Estimated by a model fitted to DFT

ML-r2SCAN+rVV10 gives Fm-3m AcH2(111) on I4/m Nb5Te4(100) a work of separation (WoS) of 0.62 J m-2.
ML-r2SCAN+rVV10 predicts that C2/c BiVO4(010) on P21/m TiS3(001) has a work of separation (WoS) of 0.28 J m-2.
ML-r2SCAN+rVV10 gives Al3Sc(111)/β-gallia-structured Al2O3(100) (remark: this method failed a lab check: a work of adhesion's change between two substrates) an interfacial cleavage energy of 0.45 J m-2.
ML-r2SCAN+rVV10 predicts that an I-42d CuInSe2(110)/P-4m2 AlGaAs2(100) [zincblende (110)] junction has a work of separation (WoS) of 1.55 J m-2.